Machine-learning estimates, not calculations

Within ML-r2SCAN, Ti(i) in the +1 charge state in SiC (F-43m) (3C) is found to have a migration barrier of 2.16 eV.